Estimated by a model fitted to DFT

Q: What does ML-predicted r2SCAN+rVV10 give for ZnIn2Se4(100) with a ScF3(100) overlayer?
A: The work of separation is 0.5 J/m².

Q: What does ML-predicted r2SCAN+rVV10 give for VN(100) with a Be(0001) overlayer?
A: The work of separation is 1.86 J/m².

Task: estimate the ML-predicted r2SCAN+rVV10 result for NiGe(101) with a Hf5Si3(0001) overlayer.
Answer: work of separation 3.72 J/m²

Task: estimate the ML-predicted r2SCAN+rVV10 result for monoclinic HfZrO4(001) [ferroelectric hafnia (100)] with a ScSi(001) overlayer (remark: this method failed a lab check: work of separation).
Answer: work of separation 1.47 J/m²

Q: What does ML-predicted r2SCAN+rVV10 give for Ru2B3(10-10) with a LaPd3(110) overlayer?
A: The work of separation is 3.64 J/m².

Q: What does ML-predicted r2SCAN+rVV10 give for Mg(0001) on C-ended W2C(110) (ζ-Fe2N structure) (remark: this method has passed no lab check, and failed one on pairs that react)?
A: The work of separation is 2.38 J/m².

Q: What does ML-predicted r2SCAN+rVV10 give for Ca2ZnN2(110) with a Tm2O2S(0001) overlayer?
A: The work of separation is 0.86 J/m².

Q: What does ML-predicted r2SCAN+rVV10 give for NbIr(101) with a Cu2SnTe3(101) overlayer?
A: The work of separation is 2.2 J/m².

Task: estimate the ML-predicted r2SCAN+rVV10 result for Pm-3m TmMg(100) on P2/c YTaO4(001) (remark: this method failed a lab check: work of separation).
Answer: work of separation 2.24 J/m²

Task: estimate the ML-predicted r2SCAN+rVV10 result for In2O3(110) with a BeS(110) overlayer.
Answer: work of separation 2.25 J/m²

Q: What does ML-predicted r2SCAN+rVV10 give for InPO4(010) with a SrMg2N2(10-11) overlayer?
A: The work of separation is 1.34 J/m².

Q: What does ML-predicted r2SCAN+rVV10 give for WN(0001) with a CuS2(100) overlayer?
A: The work of separation is 3.69 J/m².

Q: What does ML-predicted r2SCAN+rVV10 give for YNi2(111) with a TiSe2(0001) overlayer?
A: The work of separation is 2.36 J/m².

Task: estimate the ML-predicted r2SCAN+rVV10 result for BeTe(100) with a TaSi2(0001) overlayer (remark: this method failed a lab check: work of separation).
Answer: work of separation 1.71 J/m²

Task: estimate the ML-predicted r2SCAN+rVV10 result for P-3m1 SnSe2(0001) on P4/nmm BaHI(001).
Answer: work of separation 0.2 J/m²

Q: What does ML-predicted r2SCAN+rVV10 give for AlP(110) with an AgCuS(010) overlayer?
A: The work of separation is 1.18 J/m².

Task: estimate the ML-predicted r2SCAN+rVV10 result for P63/mmc MoTe2(0001) on R-3m LiCoO2(0001).
Answer: work of separation 0.41 J/m²

Task: estimate the ML-predicted r2SCAN+rVV10 result for P63/mmc Mg(10-10) on R-3m KLaS2(10-14) (remark: this method failed a lab check: work of separation).
Answer: work of separation 0.47 J/m²

Task: estimate the ML-predicted r2SCAN+rVV10 result for Ba3SnO(110) with an YMg(100) overlayer.
Answer: work of separation 0.86 J/m²

Task: estimate the ML-predicted r2SCAN+rVV10 result for Nb5Ge3(211) with a V(111) overlayer.
Answer: work of separation 4.27 J/m²

Task: estimate the ML-predicted r2SCAN+rVV10 result for NaF(100) with a Ba2PCl(10-14) overlayer.
Answer: work of separation 0.42 J/m²

Task: estimate the ML-predicted r2SCAN+rVV10 result for CuAl2(110) with a ScPt3(111) overlayer.
Answer: work of separation 3.89 J/m²

Task: estimate the ML-predicted r2SCAN+rVV10 result for Ni3Se2(01-12) with a TiO(201) overlayer.
Answer: work of separation 2.12 J/m²

Q: What does ML-predicted r2SCAN+rVV10 give for P63/mcm Zr5Al3C(10-11) on Fm-3m Ni(110)?
A: The work of separation is 4.15 J/m².

Q: What does ML-predicted r2SCAN+rVV10 give for SrPd2(100) with a Pd20Te7(11-20) overlayer?
A: The work of separation is 2.25 J/m².

Q: What does ML-predicted r2SCAN+rVV10 give for Ti(0001) with a Ru5Si3(100) overlayer?
A: The work of separation is 5.61 J/m².

Q: What does ML-predicted r2SCAN+rVV10 give for 4H SiC(10-10) with a TiS2(0001) overlayer?
A: The work of separation is 1.1 J/m².

Task: estimate the ML-predicted r2SCAN+rVV10 result for Cs2ZrCl6(100) with a NbSe2(0001) overlayer (remark: this method failed a lab check: work of separation).
Answer: work of separation 0.14 J/m²

Task: estimate the ML-predicted r2SCAN+rVV10 result for FeRh(110) with a Zr5Al3C(10-11) overlayer.
Answer: work of separation 3.35 J/m²

Task: estimate the ML-predicted r2SCAN+rVV10 result for Cu(111) on CaF2(110) (fluorite structure) (remark: this method failed a lab check: a work of adhesion's change between two substrates).
Answer: work of separation 0.52 J/m²

Q: What does ML-predicted r2SCAN+rVV10 give for Ti3Al(0001) with a Hf2S(0001) overlayer?
A: The work of separation is 3.96 J/m².

Q: What does ML-predicted r2SCAN+rVV10 give for CuAu(001) with an IrO2(110) overlayer?
A: The work of separation is 2.78 J/m².